formula; functional; interfacial energy [J/m²]
TiN–Si (100) interface, with interfacial Sr; ML-DFT-r2SCAN; 1.5
Ca5Sb3–diamond (110) interface; ML-DFT-r2SCAN; 4.1
TiNi–diamond (110) interface; ML-DFT-r2SCAN; 2.8
ZrAs–Si (110) interface; ML-DFT-r2SCAN; 1.0
PdSn–CdSe (0001) interface; ML-DFT-r2SCAN; 0.8
HfGe–ZnS (110) interface; ML-DFT-r2SCAN; 0.0
VB–GaP (110) interface; ML-DFT-r2SCAN; 1.9
Sr–β-Ga2O3 (-201) interface; ML-DFT-r2SCAN; -5.3
PdGa5–Si (110) interface, with interfacial Zr; ML-DFT-r2SCAN; 0.3
MgCu2–CdS (10-10) interface; ML-DFT-r2SCAN; -0.2
HfSn on InAlAs2(110); ML-DFT-r2SCAN; 0.4
ScPd–InGaAs2 (110) interface; ML-DFT-r2SCAN; -0.1